Estimates, from a fitted model

# ML-estimated bandgap [electronvolts]; ML-estimated Debye temperature [K]; ML-estimated static dielectric constant; ML-estimated formation enthalpy [eV/atom]
Ni0.99Ga0.01S: 0.30 380 15.9 -0.50
HgS0.96O0.04: 1.7 140 18.5 -0.26
Be0.63Zn0.37O: 6.0 747 8.5 -2.63
CsNdSiTe4: 1.6 135 11.4 -1.03
Tl2SBr6: 2.2 121 13.6 -0.49
Cd(CeS2)2: 2.2 248 14.2 -1.97
Ca0.95Ba0.05F2: 11.2 485 7.0 -4.25
Tl0.42Cu0.58AlS2: 2.6 291 11.0 -1.02
K0.8Rb0.2Cl: 8.2 212 4.83 -2.26
BaZrSiO5: 5.5 450 14.7 -3.52
Ba3NdBS6: 2.8 241 14.9 -2.03
Li2Cd3(GeS4)2: 3.1 261 8.9 -0.84
Rb2SnCl5.52I0.48: 3.2 147 7.1 -1.66
Rb1.5Ag0.5CdSnS4: 2.3 184 8.6 -0.88
PrHoO3: 5.3 401 23.8 -3.83
KTa3(MoSe6)2: 0.55 177 18.9 -0.79